Machine-learning estimates for known or invented materials (not first-principles results)

When In3AlP4 [P-43m, #215] is calculated with ML-DFT (r2SCAN), the mean sound speed is 3.34 km/s.
We ran ML-DFT (r2SCAN) on Sr4V3Si6Rh6 [P3, #143] and found that its mean sound speed is 3.31 km/s.
We ran ML-r²SCAN+U on Fe2V4O9 [P-3c1, #165] and found that its mean sound speed is 4.59 km/s.
We ran ML-r²SCAN+U on In2AlSeO6 [R3] and found that its mean sound speed is 3.54 km/s.
We ran ML-DFT (r2SCAN) on LaMg4Tl2 [P42/mnm] and found that its mean sound speed is 2.17 km/s.
We ran ML-DFT (r2SCAN) on Pd2Au3Zn4Pt [P-4m2] and found that its mean sound speed is 1.88 km/s.
We ran ML-DFT (r2SCAN) on Ca25Cu15Ge3B2 [P-1, #2] and found that its mean sound speed is 2.69 km/s.
When Al8Fe9Cu9O2 [P-3, #147] is calculated with ML-DFT (r2SCAN), the mean sound speed is 3.46 km/s.
When Pd6Al2B [Fm-3m, #225] is calculated with ML-DFT (r2SCAN), the mean sound speed is 2.40 km/s.
We ran ML-DFT (r2SCAN) on Ca2RuTiO6 [P2_1/c, #14] and found that its mean sound speed is 4.87 km/s.
When RbGeBr2Cl [P4/mmm, #123] is calculated with ML-r²SCAN+rVV10, the mean sound speed is 2.21 km/s.
When YbZnPb [P63mc] is calculated with ML-DFT (r2SCAN), the mean sound speed is 2.02 km/s.